Machine-learning estimates, not calculations

beta-gallium(III) oxide, Ti substitutional on Ga neighboring a Ba substitutional on Ga (TiGa–BaGa) | ML-HSE06 (remark: shallow levels aren't counted) | transition level above valence band (+1/0) 0.93 eV
3C-silicon carbide, B substitutional on Si neighboring an As substitutional on C (BSi–AsC) | ML-HSE06 (remark: shallow levels aren't counted) | transition level above valence band (+1/0) 0.1 eV